Task: estimate the ML-r2SCAN+rVV10 result for Pnma BaCl2(001) on I4/mmm La2O2Te(101).
Answer: interface dipole 1.12 eV

Task: estimate the ML-r2SCAN+rVV10 result for LiF (100) [Fm-3m] covered by SrSn2As2 (0001) [R-3m].
Answer: interface dipole 0.26 eV